Estimates, from a fitted model

Columns: ML-estimated energy gap [eV]; ML-estimated Debye temperature [K]; ML-estimated modulus of compression [GPa]; ML-estimated hardness H [HV]; ML-estimated enthalpy of formation from the elements [eV/atom]
Na9SiH3PdS6 is 2.62, 280, 26.3, 170, -0.96
N4H6Se4Pt is 1.70, 210, 16.7, 120, 0.02
In2Se0.95Te2.05 is 1.11, 160, 26.4, 150, -0.49
Sr6Mg3Ga2Sb6P2 is 0.84, 250, 42.8, 320, -0.92
BiSb0.99Ir0.01O4 is 3.08, 360, 108, 702, -1.53
SrYCuS3 is 2.55, 300, 62, 290, -1.93
K6Ta2.56Nb1.44S25 is 1.98, 210, 19.3, 140, -0.91
Pr0.4Lu1.6Te3 is 0.70, 190, 48.3, 210, -1.51
ZnMo0.3W0.7O4 is 3.32, 360, 131, 604, -2.07
K3BaMn3Zn2Sb5 is 0.52, 200, 30.9, 200, -0.53
EuAsS2 is 1.60, 230, 37.6, 200, -1.37
CsLaSnS4 is 2.95, 180, 22.0, 180, -1.51
MnSb2S6 is 1.25, 230, 31.3, 170, -0.37
SrZnSeO0.96S0.04 is 2.99, 280, 64, 300, -2.02
MnErS2I is 2.57, 190, 35.4, 210, -1.61
RbYO2 is 5.58, 400, 86, 440, -3.03
Na2SnF6 is 7.10, 310, 31.3, 130, -2.92
TlCuSbSe3 is 0.93, 160, 28.1, 110, -0.28
Li2Zn5P4 is 1.75, 440, 68, 580, -0.53
ZrO1.25S0.75 is 3.67, 470, 158, 800, -3.11
Na2AgN is 1.16, 270, 38.7, 170, -0.04
GeSb2Br2Se2Cl4 is 2.21, 150, 17.5, 67, -0.69
BaSn0.0135Ge0.4365Se0.35S0.2 is 0.94, 190, 33.5, 210, -1.55
RbBiTe2 is 0.58, 160, 27.6, 77, -0.61
Ge0.05Ba0.95Te0.98S0.02 is 2.73, 170, 33.2, 140, -1.92
CsSmSnS4 is 2.68, 190, 24.9, 190, -1.47
Cd0.61Hg0.39Se is 0.80, 160, 52, 71, -0.52
CsSn0.18Ge0.82Br3 is 2.35, 140, 14.3, 77, -1.30
La2NbHO6 is 3.97, 380, 101, 563, -3.16
GaCu2BSe4 is 2.39, 290, 85, 507, -0.42
Sb0.08Bi0.92I3 is 1.80, 110, 11.7, 68, -0.37
Ag2MgGeS1.6Se2.4 is 2.16, 210, 51, 210, -0.58